crystal & functional & valence offset (film less substrate) [eV] \\
\hline
monoclinic In$_{2}$Ge$_{2}$O$_{7}$(110)/cubic InP(100) interface & ML-r2SCAN+rVV10 with HSE06 band edges & -2.99 \\
B3 AlSb(110)/rock-salt NiO(100) interface & ML-r2SCAN+rVV10 with HSE06 band edges & 1.57 \\